Machine-learning estimates, not calculations

crystal	method	remark	work of separation W_sep [J m⁻²]
P63/mmc Mg(10-11) on P-3m1 HfSe2(0001)	ML-predicted r²SCAN+rVV10	this method failed a lab check: work of separation	0.62
orthorhombic Ag₃Sn (001) with a hexagonal WN (10-10) overlayer	ML-predicted r²SCAN+rVV10	-	1.06
tetragonal Sn (100) with a tetragonal Nb₃Si₂ (111) overlayer	ML-predicted r²SCAN+rVV10	-	2.55
Fm-3m PbS(110) on Pm-3m CsCl(110)	ML-predicted r²SCAN+rVV10	-	0.47
cubic SrTiO₃ (100) with a hexagonal Zn (0001) overlayer	ML-predicted r²SCAN+rVV10	this method failed a lab check: work of separation	0.8
TiN (001) covered by Ba (110)	ML-predicted r²SCAN+rVV10	this method has passed no lab check, and failed one on pairs that react	0.93
antifluorite Mg₂Si (111) with a rhombohedral Ba₂NF (10-14) overlayer	ML-predicted r²SCAN+rVV10	-	1.02
β′-NbRu (101) with a hexagonal Be (10-10) overlayer	ML-predicted r²SCAN+rVV10	-	4.95